At the ML-r²SCAN+rVV10 with HSE06 band edges level, a TiSb$_2$(110) [I4/mcm]/CaF$_2$(111) [Fm-3m] Schottky contact (remark: this method failed a lab check) shows an n-type Schottky barrier height of 3.01 eV.
According to ML-r²SCAN+rVV10 with HSE06 band edges, a Co$_2$FeAl(110) [Fm-3m]/HfO$_2$(100) [P4$_2$/nmc] Schottky contact (remark: this method failed a lab check) has an n-type Schottky barrier height of 2.45 eV.
At the ML-r²SCAN+rVV10 with HSE06 band edges level, a SrHg(111) [Pm-3m]/HgH$_2$(110) [P4$_2$/mnm] Schottky contact (remark: this method failed a lab check) shows an n-type Schottky barrier height of 0.05 eV.
At the ML-r²SCAN+rVV10 with HSE06 band edges level, Pm-3m LaZn(100) on Pnnm OsAs2(010) (remark: this method failed a lab check) shows an n-type Schottky barrier height of 0.18 eV.
According to ML-r²SCAN+rVV10 with HSE06 band edges, Pm-3m Ba3SnO(100) on Fd-3m MgIn2S4(100) (remark: this method failed a lab check) has an n-type Schottky barrier height of 0.16 eV.
At the ML-r²SCAN+rVV10 with HSE06 band edges level, a V$_3$Si(100) [Pm-3n]/RuSi(100) [P2$_1$3] Schottky contact (remark: this method failed a lab check) shows an n-type Schottky barrier height of 0.44 eV.
At the ML-r²SCAN+rVV10 with HSE06 band edges level, C2/c Cu6Sn5(001) on Pnma SnSe(100) (remark: this method failed a lab check) shows an n-type Schottky barrier height of 0.33 eV.
At the ML-r²SCAN+rVV10 with HSE06 band edges level, a NiS(10-11) [R3m]/BaTiO$_3$(100) [Amm2] Schottky contact (remark: this method failed a lab check) shows an n-type Schottky barrier height of 0.89 eV.